Surrogate-model predictions for materials that may not exist (not calculations)

| formula | theory | remark | predicted optical band gap (Tauc) [eV] |
|---|---|---|---|
| amorphous Zn64W36 oxide | ML-r2SCAN with HSE06's shift | a learned potential made the glass; this method failed a lab check | 4.01 |
| amorphous Sn51W29Cu11In9 oxide | ML-r2SCAN with HSE06's shift | a learned potential made the glass; this method failed a lab check | 3.47 |
| amorphous Ta44Bi29Ge15La12 oxide | ML-r2SCAN with HSE06's shift | a learned potential made the glass; this method failed a lab check | 4.26 |
| amorphous Se₆₅W₂₁Sn₁₄ | ML-r2SCAN with HSE06's shift | a learned potential made the glass; this method failed a lab check | 1.47 |
| amorphous Ge44Te37Se19 | ML-r2SCAN with HSE06's shift | a learned potential made the glass; this method failed a lab check | 0.52 |
| amorphous Ta69Zr15Al11Ba5 oxide | ML-r2SCAN with HSE06's shift | a learned potential made the glass; this method failed a lab check | 4.77 |
| amorphous Sb₂₇Ge₂₆In₂₅Se₂₂ | ML-r2SCAN with HSE06's shift | a learned potential made the glass; this method failed a lab check | 0.27 |
| amorphous Si₀.₇₉Zr₀.₂₁O₀.₉₆N₀.₆₉ | ML-r2SCAN with HSE06's shift | a learned potential made the glass; this method failed a lab check | 3.86 |
| amorphous Te₀.₇₂Lu₀.₂Ge₀.₀₈O₀.₇₆N₀.₇₆ | ML-r2SCAN with HSE06's shift | a learned potential made the glass; this method failed a lab check | 2.70 |
| amorphous Si61B29N10 oxynitride with 23% N | ML-r2SCAN with HSE06's shift | a learned potential made the glass; this method failed a lab check | 5.54 |
| amorphous Ge87Al13 oxide | ML-r2SCAN with HSE06's shift | a learned potential made the glass; this method failed a lab check | 4.75 |
| amorphous TiO₂-GeO₂-PbO (molar ratio 78:17:5) | ML-r2SCAN with HSE06's shift | a learned potential made the glass; this method failed a lab check | 4.01 |
| amorphous Se₃₄Si₃₃Sb₂₂Ge₁₁ | ML-r2SCAN with HSE06's shift | a learned potential made the glass; this method failed a lab check | 0.89 |
| amorphous Ta₂O₅-Bi₂O₃ (molar ratio 68:32) | ML-r2SCAN with HSE06's shift | a learned potential made the glass; this method failed a lab check | 4.23 |
| amorphous Hf₀.₉Mg₀.₁O₀.₇₆N₀.₇₆ | ML-r2SCAN with HSE06's shift | a learned potential made the glass; this method failed a lab check | 3.24 |
| amorphous Ga16Te7Se47S30 | ML-r2SCAN with HSE06's shift | a learned potential made the glass; this method failed a lab check | 1.21 |
| amorphous Si73Au18Ca9 oxynitride with 50% N | ML-r2SCAN with HSE06's shift | a learned potential made the glass; this method failed a lab check | 3.91 |
| amorphous Hf₀.₅Y₀.₃₆Zr₀.₁₄O₁.₂₈N₀.₃₆ | ML-r2SCAN with HSE06's shift | a learned potential made the glass; this method failed a lab check | 3.77 |
| amorphous ZrO₂-TiO₂-Ta₂O₅ (molar ratio 63.3:25.6:11.1) | ML-r2SCAN with HSE06's shift | a learned potential made the glass; this method failed a lab check | 4.41 |
| amorphous La₀.₉₄Y₀.₀₆O₀.₇₅N₀.₅ | ML-r2SCAN with HSE06's shift | a learned potential made the glass; this method failed a lab check | 2.72 |
| amorphous Hf84Ge16 oxide | ML-r2SCAN with HSE06's shift | a learned potential made the glass; this method failed a lab check | 5.33 |
| amorphous SiO₂-B₂O₃-P₂O₅ (molar ratio 84.4:12.1:3.5) | ML-r2SCAN with HSE06's shift | a learned potential made the glass; this method failed a lab check | 8.14 |
| amorphous HfO₂-ZrO₂-La₂O₃ (molar ratio 59.2:38.8:2) | ML-r2SCAN with HSE06's shift | a learned potential made the glass; this method failed a lab check | 5.24 |
| amorphous Al₂O₃-PbO (molar ratio 66.7:33.3) | ML-r2SCAN with HSE06's shift | a learned potential made the glass; this method failed a lab check | 4.10 |